Estimates for ideal, clean interfaces

At the estimated r2SCAN+rVV10 level, Fm-3m TbAs(100) on top of Pnma PdSi(101) shows a work of separation of 1.5 J/m^2. According to estimated r2SCAN+rVV10, RuAl(110) deposited on rock salt-type TaC(001) (remark: this method has passed no lab check, and failed one on pairs that react) has a work of separation of 3.1 J/m^2. At the estimated r2SCAN+rVV10 level, I-43d Sc4C3(110) on Fm-3m RbH(110) shows a work of separation of 1.15 J/m^2. According to estimated r2SCAN+rVV10, R-3c Ni3C(10-14) on top of P6/mmm TaB2(0001) has a work of separation of 4.94 J/m^2. According to estimated r2SCAN+rVV10, I41/amd Mo2N(100) on P63/mmc Li3As(0001) (remark: this method failed a lab check: work of separation) has a work of separation of 1.35 J/m^2. At the estimated r2SCAN+rVV10 level, P3221 SiO2(10-11) on P3121 AlAsO4(01-12) shows a work of separation of 3.09 J/m^2. According to estimated r2SCAN+rVV10, P63/mmc Ti2AlN(0001) on top of P6/mmm YCu5(0001) has a work of separation of 4.56 J/m^2. At the estimated r2SCAN+rVV10 level, Cd(0001) on SnO2(110) (rutile structure) (remark: this method failed a lab check: a work of adhesion's change between two substrates) shows a work of separation of 1.1 J/m^2. At the estimated r2SCAN+rVV10 level, Pm-3m Ti3AlC(100) on top of Ibam SiSe2(010) (remark: this method failed a lab check: work of separation) shows a work of separation of 2.15 J/m^2. At the estimated r2SCAN+rVV10 level, Pm-3m PdCu3(100) on top of Fd-3m Bi2Sn2O7(110) (remark: this method failed a lab check: work of separation) shows a work of separation of 0.91 J/m^2. According to estimated r2SCAN+rVV10, Fm-3m Au(111) on top of P-3m1 CaCd2As2(0001) (remark: this method failed a lab check: work of separation) has a work of separation of 1.27 J/m^2. At the estimated r2SCAN+rVV10 level, Ga(010) deposited on rutile-type SnO2(110) (remark: this method failed a lab check: a work of adhesion's change between two substrates) shows a work of separation of 1.72 J/m^2. At the estimated r2SCAN+rVV10 level, Al(111) deposited on lithiophosphate-type Li3PO4(110) (remark: this method failed a lab check: a work of adhesion's change between two substrates) shows a work of separation of 0.55 J/m^2. According to estimated r2SCAN+rVV10, Fd-3m LaRh2(111) on Pm-3m TiIr3(111) has a work of separation of 3.76 J/m^2. According to estimated r2SCAN+rVV10, V(110) deposited on BN(110) (zinc blende type) (remark: this method failed its lab check) has a work of separation of 3.52 J/m^2. At the estimated r2SCAN+rVV10 level, I4/mmm TiAl3(101) on P4/nmm HfSiS(001) shows a work of separation of 1.3 J/m^2. At the estimated r2SCAN+rVV10 level, Fd-3m Si(110) on top of Pnma LaCrO3(001) shows a work of separation of 2.26 J/m^2. According to estimated r2SCAN+rVV10, P4/mmm FeNi(001) on top of P63/mcm Sc5Si3(0001) has a work of separation of 3.48 J/m^2. According to estimated r2SCAN+rVV10, P21/c Ca3WO6(10-1) on Cmcm Sr2Ta2O7(010) has a work of separation of 1.11 J/m^2. According to estimated r2SCAN+rVV10, P-3m1 CaMg2Sb2(0001) on top of Fm-3m K2Pt(111) has a work of separation of 0.64 J/m^2. At the estimated r2SCAN+rVV10 level, I4/mmm NbGa3(001) on top of P31c Si3N4(10-10) (remark: this method failed a lab check: work of separation) shows a work of separation of 2.13 J/m^2. According to estimated r2SCAN+rVV10, P6222 TaGe2(10-10) on top of Cmc21 Si2N2O(110) (remark: this method failed a lab check: work of separation) has a work of separation of 2.33 J/m^2. At the estimated r2SCAN+rVV10 level, R-3m SrZrN2(10-14) on top of P-3m1 MgI2(0001) shows a work of separation of 0.31 J/m^2. At the estimated r2SCAN+rVV10 level, Nb(110) deposited on TaN(110) (rock salt type) (remark: this method has passed no lab check, and failed one on pairs that react) shows a work of separation of 4.24 J/m^2. At the estimated r2SCAN+rVV10 level, Pna21 CdP2(010) on top of Cmc21 Si2N2O(110) shows a work of separation of 1.05 J/m^2. According to estimated r2SCAN+rVV10, Cmcm YBO3(100) on Fm-3m Mg2Ge(110) has a work of separation of 1.3 J/m^2. At the estimated r2SCAN+rVV10 level, Pm-3m LaSn3(100) on top of Fm-3m BaTe(100) (remark: this method failed a lab check: work of separation) shows a work of separation of 0.99 J/m^2. At the estimated r2SCAN+rVV10 level, P-3m1 ZrS2(0001) on Fm-3m BaF2(111) shows a work of separation of 0.25 J/m^2. At the estimated r2SCAN+rVV10 level, I4/mcm Zr2Si(101) on P4/mmm MnIr(112) shows a work of separation of 4.11 J/m^2. At the estimated r2SCAN+rVV10 level, R-3m PtCoO2(01-12) on P63/mcm Y5Ge3(10-10) shows a work of separation of 3.48 J/m^2. At the estimated r2SCAN+rVV10 level, Fm-3m VN(100) on C2/m Pt3Si(110) shows a work of separation of 1.95 J/m^2. At the estimated r2SCAN+rVV10 level, P6/mmm La10Si8O3(10-10) on P63/mmc Ru(10-10) shows a work of separation of 3.87 J/m^2.